# Learned estimates of DFT results for materials that may not exist (not simulated directly)

We ran ML-r2SCAN+rVV10 on lithium thallium uranium sulfide (Li₂Tl₂US₄) (No. 12) and found that its shear modulus is 17.0 GPa.
When amorphous Al₃₂Se₆₂Te₆ is calculated with ML-r2SCAN+D3 (remark: a learned potential made the glass), the formation energy is -0.68 eV/atom.
We ran ML-r2SCAN with HSE06 band edges on the Ti₂Pd₃/H-terminated diamond(111) interface (remark: this method failed a lab check) and found that its electron barrier is 4.56 eV.
We ran ML-r2SCAN+rVV10 on amorphous Zn42Ta30Ga28 oxide (remark: a learned potential made the glass) and found that its formation energy is -2.27 eV/atom.
When amorphous Zr₀.₆₁Lu₀.₂₃Si₀.₁₆O₁.₈₈₅ is calculated with ML-r²SCAN (remark: a learned potential made the glass), the static dielectric constant is 17.7.
When SiSeO (No. 25) is calculated with ML-r2SCAN+rVV10, the mean electron mass is 0.44 electron masses.
When C₁₂H₉BrN₂ (No. 14) is calculated with ML-r²SCAN, the electronic permittivity is 3.19.
When FeCsSiS₄ (No. 82) is calculated with ML-r²SCAN, the predicted band gap is 1.30 eV.